Estimated by a model fitted to DFT

Compound  Symmetry  Case  Method  Remark  Result
wurtzite BeO  P63mc  La on Be's site next to a vacancy of O  estimated HSE06  shallow levels aren't counted  (3+/2+) level relative to the valence band maximum 3.21 eV
tetragonal O3SrTi  I4/mcm  cobalt–carbon complex (Co_i–C_i)  ML-HSE06  shallow levels aren't counted  (0/1−) level relative to the valence band maximum 3.14 eV
zinc-blende GaAs  F-43m  As on Ga's site next to a vacancy of As  ML-estimated HSE06  shallow levels aren't counted  (1+/0) level relative to the valence band maximum 0.9 eV
hexagonal La2O3  -  oxygen–iron complex (O_i–Fe_i)  ML-predicted HSE06  shallow levels aren't counted  (1−/2−) level relative to the valence band maximum 3.75 eV
bixbyite In2O3  Ia-3  Be on In's site next to N on O's site  ML-estimated HSE06  shallow levels aren't counted  (1+/1−) level relative to the valence band maximum 2.4 eV
CuAu-I ordered As2GaIn  -  vacancy–fluorine complex (VGa–FAs), an ordered alloy  estimated HSE06  shallow levels aren't counted  (0/1−) level relative to the valence band maximum 0.17 eV
cubic diamond (C)  -  nickel–boron complex (Ni_i–B_C)  estimated HSE06  shallow levels aren't counted  (0/1−) level relative to the valence band maximum 3.59 eV
rutile GeO2  -  yttrium–magnesium complex (YGe–MgGe)  ML-predicted HSE06  shallow levels aren't counted  (1−/2−) level relative to the valence band maximum 1.66 eV